Estimated by a model fitted to DFT

estimated HSE06 hybrid DFT gives a Hf–Mg defect pair (Hf_Zn–Mg_In) in InGaZnO4 (indium gallium zinc oxide) [P2/m, No. 10] (ordered mixed crystal) an association energy (energy released on pairing) for (Hf_Zn-Mg_In) (q = +1) from Hf_Zn (q = +2) + Mg_In (q = -1) of 0.7 eV.
ML-estimated HSE06 hybrid DFT predicts that an Al–Cl defect pair (Al_C–Cl_i) in cubic diamond (C) has an association energy (energy released on pairing) for (Al_C-Cl_i) (q = -1) from Al_C (q = -1) + Cl_i (q = 0) of 0.79 eV.
estimated HSE06 hybrid DFT gives a P–Sn defect pair (P_Ga–Sn_Ga) in wurtzite GaN an association energy (energy released on pairing) for (P_Ga-Sn_Ga) (q = +3) from P_Ga (q = +2) + Sn_Ga (q = +1) of -0.89 eV.
ML-estimated HSE06 hybrid DFT gives a Mn–P defect pair (Mn_Hf–P_O) in HfO2 (hafnium oxide) [Pca21, No. 29] (remark: shallow levels aren't counted) an ε(4+/2+) − E_v of 2.14 eV.
ML-HSE06 hybrid DFT gives a Cd–N defect pair (Cd_C–N_i) in beta-SiC an association energy (energy released on pairing) for (Cd_C-N_i) (q = +1) from Cd_C (q = 0) + N_i (q = +1) of 1.63 eV.
surrogate HSE06 hybrid DFT gives a Be–C defect pair (Be_Al–C_O) in corundum (Al2O3) an association energy (energy released on pairing) for (Be_Al-C_O) (q = +5) from Be_Al (q = -1) + C_O (q = +6) of 4.5 eV.
ML-estimated HSE06 hybrid DFT predicts that a C–Ga defect pair (C_Sn–Ga_Sn) in alpha-SnO (remark: shallow levels aren't counted) has an ε(+/−) − E_v of 0.47 eV.
ML-HSE06 hybrid DFT gives an Al–Zr defect pair (Al_Ga–Zr_Ga) in zinc-blende GaP an association energy (energy released on pairing) for (Al_Ga-Zr_Ga) (q = 0) from Al_Ga (q = 0) + Zr_Ga (q = 0) of 0.05 eV.
ML-predicted HSE06 hybrid DFT predicts that a Fe–Ge defect pair (Fe_La–Ge_La) in hexagonal La2O3 (remark: shallow levels aren't counted) has an ε(3+/2+) − E_v of 0.34 eV.
ML-HSE06 hybrid DFT gives a Mg–H defect pair (Mg_Si–H_i) in c-Si (remark: shallow levels aren't counted) an ε(0/−) − E_v of 0.32 eV.
estimated HSE06 hybrid DFT predicts that a Li–Mn defect pair (Li_Al–Mn_Al) in w-AlN (remark: shallow levels aren't counted) has an ε(0/−) − E_v of 1.74 eV.
surrogate HSE06 hybrid DFT gives a vacancy–K defect pair (V_In–K_i) in c-In2O3 an association energy (energy released on pairing) for neutral pair from neutral constituents of 1.93 eV.
ML-HSE06 hybrid DFT gives a F–Fe defect pair (F_O–Fe_Ti) in antiferrodistortive TiSrO3 (remark: shallow levels aren't counted) an ε(0/−) − E_v of 3.01 eV.
ML-estimated HSE06 hybrid DFT gives an In–Sb defect pair (In_Ga–Sb_Ga) in monoclinic Ga2O3 (remark: shallow levels aren't counted) an ε(2+/0) − E_v of 3.37 eV.
ML-estimated HSE06 hybrid DFT gives Ga on P's site next to Ga on P's site in zinc-blende InP [F-43m] an association energy (energy released on pairing) for (Ga_P-Ga_P) (q = -2) from Ga_P (q = -1) + Ga_P (q = -1) of 0.32 eV.
ML-HSE06 hybrid DFT gives an As–Zn defect pair (As_Ge–Zn_Ge) in diamond-cubic Ge [Fd-3m, No. 227] an association energy (energy released on pairing) for (As_Ge-Zn_Ge) (q = -1) from As_Ge (q = +1) + Zn_Ge (q = -2) of 0.87 eV.